Students should remember that KNpMo2O8 has an ML-estimated volume per atom of 15.17 Å³/atom.